# Surrogate-model predictions for real and hypothetical materials

According to ML-r2SCAN meta-GGA, Ta–Ca–Au–Fe glass (76 at.% Ta, 11 at.% Ca, 7 at.% Au and 6 at.% Fe) (remark: a learned potential made the glass; the modulus is about 15% above a fully relaxed glass's) has a Young modulus of 93 GPa.
According to ML-r2SCAN meta-GGA, indium tungsten oxide glass (In$_{0.7}$W$_{0.3}$O$_{1.95}$) (remark: a learned potential made the glass) has a static relative permittivity of 15.7.
According to ML-r2SCAN with HSE06 band edges, the Hf$_5$Ga$_3$/c-BN(110) metal-semiconductor junction (remark: this method failed a lab check) has a barrier height Φ$_{Bn}$ of 3.05 eV.
At the ML-r2SCAN meta-GGA level, TiNd$_2$In (Immm, no. 71) shows a shear modulus G of 29.0 GPa.
According to ML-r2SCAN meta-GGA, ScIn$_7$N$_8$ (Cm, no. 8) has a m$_h$* of 1.49 m_e.
At the ML-r2SCAN meta-GGA level, Mo$_3$La/Al$_2$O$_3$ (remark: a learned potential made the glass; this method failed a lab check) shows a Φ$_m$,eff of 3.44 eV.
At the ML-PBEsol with spin–orbit coupling level, AuZn$_2$ (P-3m1, no. 164) shows a room-temperature resistivity of 8.0 μΩ-cm.
According to an ML model of the study of adsorption in HSE06+D4 (starting from r2SCAN's structures), the (301) surface of CaCu2As2 (I4/mmm) has an adsorption energy E$_{ads}$ of CO calculated using HSE06 with the D4 dispersion correction of -0.76 eV.
According to ML-r2SCAN meta-GGA, Al-O-N glass (N/(N+O) = 0.65) (remark: a learned potential made the glass) has a static relative permittivity of 9.8.
At the ML-r2SCAN meta-GGA level, Sc$_6$GaSn$_2$ (P-62m, no. 189) shows an ω$_p$ of 2.12 eV.
According to ML-r2SCAN meta-GGA, BaBi$_2$ (P2$_1$/m, no. 11) has a bulk modulus K of 29.0 GPa.
According to ML-G0W0 with spin-orbit coupling, NaTa$_3$O$_8$ (Ibam, no. 72) has an estimated band gap of 4.58 eV.
According to ML-r2SCAN+rVV10 with HSE06 band edges, Fm-3m Pt(111) on C2/m TeS2(100) (remark: this method failed a lab check) has a barrier height Φ$_{Bn}$ of 1.01 eV.
At the ML-r2SCAN+U, with HSE06's ε∞ level, MgV$_2$O$_4$ (I4$_1$/a, no. 88) shows a low-frequency dielectric constant of 10.4.
According to ML-r2SCAN+rVV10, Si-Ca-O-N glass (cation ratio Si:Ca = 83:17, N/(N+O) = 0.35) (remark: a learned potential made the glass) has a Young modulus of 113 GPa.
At the ML-r2SCAN meta-GGA level, Zn2Mg3F10 (C2/m) shows a CBM effective mass of 0.55 m_e.
According to ML-r2SCAN meta-GGA, amorphous Ta54Al27W15Ni4 oxide (remark: a learned potential made the glass) has a static relative permittivity of 12.8.
According to ML-r2SCAN meta-GGA, K$_3$Na$_2$AlGe$_2$S$_8$ (P1, no. 1) has an optical dielectric constant calculated with r2SCAN of 3.62.
According to ML-r2SCAN+U, SrCr2O4 (Pmmn) has a CBM effective mass of 1.93 m_e.
According to ML-r2SCAN+rVV10, a rhombohedral RbSmSe$_2$(10-11)/trigonal Ac$_2$O$_3$(0001) junction (remark: this method failed a lab check) has a work of separation of 0.52 J/m^2.
At the ML-r2SCAN with HSE06 band edges level, the Se vacancy in SrCuSeF (P4/nmm, no. 129) (remark: further charges may be stable) shows a (-1/0) thermodynamic transition level above the valence band edge of 2.34 eV.
According to ML-r2SCAN meta-GGA, an amorphous SiO$_2$–HfO$_2$ dielectric stack incorporating a layer of Be–Tl–O with cation fractions of 50% Be and 50% Tl (remark: a learned potential made the glass; this method failed a lab check; the HfO2 is largely crystalline) has a change in threshold voltage of -0.720 V.
According to ML-r2SCANh, In$_2$WO$_6$ (P4$_2$/mnm, no. 136) (remark: without LO-TO splitting) has a highest-frequency Γ mode without LO–TO splitting of 863 cm⁻¹.
According to ML-r2SCAN+rVV10, a (201) slab of U$_2$O$_2$Cl$_5$ (Cmmm, no. 65) has a surface energy of 0.26 J/m^2.